Estimates for ideal, clean interfaces

P-3m1 Ag2F(01-11) on Fm-3m Ag(110)
functional: ML-predicted r2SCAN+rVV10
work of separation: 1.56 J/m²

bcc W(110)/Sm2O2S(0001) stack
functional: ML-predicted r2SCAN+rVV10
remark: this method failed a lab check: work of separation
work of separation: 2.08 J/m²

RbAgO(110)/BaF2(111) stack
functional: ML-predicted r2SCAN+rVV10
work of separation: 0.38 J/m²

Pmc21 AlGaN2(010) [wurtzite (10-10)] on Pna21 CdP2(100)
functional: ML-predicted r2SCAN+rVV10
work of separation: 1.33 J/m²

YSb(100)/CuPN2(101) stack
functional: ML-predicted r2SCAN+rVV10
remark: this method failed a lab check: work of separation
work of separation: 2.27 J/m²

Sb(0001)/K(111) stack
functional: ML-predicted r2SCAN+rVV10
work of separation: 0.72 J/m²

YbIn(100)/Co2FeAl(100) stack
functional: ML-predicted r2SCAN+rVV10
work of separation: 3.18 J/m²

Ni3Se2(01-12)/Si2CN4(100) stack
functional: ML-predicted r2SCAN+rVV10
remark: this method failed a lab check: work of separation
work of separation: 0.52 J/m²

CuInS2(101)/KZnF3(110) stack
functional: ML-predicted r2SCAN+rVV10
work of separation: 0.86 J/m²

Re(0001)/Ta2C(0001) stack
functional: ML-predicted r2SCAN+rVV10
work of separation: 5.83 J/m²

Pm-3m YbPd(110) on Pm-3m KMgF3(100)
functional: ML-predicted r2SCAN+rVV10
remark: this method failed a lab check: work of separation
work of separation: 0.87 J/m²

Ba2HfS4(001)/RbTmO2(0001) stack
functional: ML-predicted r2SCAN+rVV10
work of separation: 0.28 J/m²

WC-ended W2C(110) covered by Pt(001)
functional: ML-predicted r2SCAN+rVV10
remark: this method has passed no lab check, and failed one on pairs that react
work of separation: 4.78 J/m²

MoB(110) covered by Ir(111)
functional: ML-predicted r2SCAN+rVV10
remark: this method has passed no lab check, and failed one on pairs that react
work of separation: 4.57 J/m²

Al(001) on KBr(110) (rock salt structure)
functional: ML-predicted r2SCAN+rVV10
remark: this method failed a lab check: a work of adhesion's change between two substrates
work of separation: 0.28 J/m²

Li(110)/Fe3Al2Si4(021) stack
functional: ML-predicted r2SCAN+rVV10
work of separation: 2.27 J/m²